Approximate values from a learned model for possibly hypothetical materials (not first-principles results):

Compound; Method; Remark; Result
CdxZn1−xO (x = 0.1875)/InxAl1−xN (x = 0.1875), pseudomorphic on Al0.375Ga0.625N(0001); ML-HSE06 with spin–orbit coupling; this method failed a lab check; E_v(Cd0.1875Zn0.8125O) - E_v(In0.1875Al0.8125N) 0.5 eV
In0.375Al0.25Ga0.375N/In0.375Al0.5625Ga0.0625N, pseudomorphic on InN(0001); ML-HSE06 with spin–orbit coupling; this method failed a lab check; E_v(In0.375Al0.25Ga0.375N) - E_v(In0.375Al0.5625Ga0.0625N) 0.1 eV
AlAs1−xSbx (x = 0.6875)/GaAs1−xSbx (x = 0.9375), pseudomorphic on InP0.5625Sb0.4375(001); ML-HSE06 with spin–orbit coupling; this method failed a lab check; E_v(AlAs0.3125Sb0.6875) - E_v(GaAs0.0625Sb0.9375) -0.5 eV
GaN/InxAl1−xN (x = 0.0625), pseudomorphic on GaN(10−10); ML-HSE06 with spin–orbit coupling; this method failed a lab check; E_v(GaN) - E_v(In0.0625Al0.9375N) 0.5 eV
HgxMg1−xSe (x = 0.625)/InxAl1−xP (x = 0.5), pseudomorphic on In0.375Al0.625As(001); ML-HSE06 with spin–orbit coupling; this method failed a lab check; E_v(Hg0.625Mg0.375Se) - E_v(In0.5Al0.5P) 0.1 eV
In0.1875Al0.125Ga0.6875As/Si0.125Ge0.875 on Si(001); ML-HSE06 with spin–orbit coupling; this method failed a lab check; E_v(In0.1875Al0.125Ga0.6875As) - E_v(Si0.125Ge0.875) -0.4 eV
AlxGa1−xSb (x = 0.375)/In0.5625Ga0.4375P0.5Sb0.5, pseudomorphic on GaAs(001); ML-HSE06 with spin–orbit coupling; this method failed a lab check; E_v(Al0.375Ga0.625Sb) - E_v(In0.5625Ga0.4375P0.5Sb0.5) 0.4 eV
AlxGa1−xSb (x = 0.4375)/InxGa1−xAs (x = 0.625), pseudomorphic on InP(110); ML-HSE06 with spin–orbit coupling; this method failed a lab check; E_v(Al0.4375Ga0.5625Sb) - E_v(In0.625Ga0.375As) 0.7 eV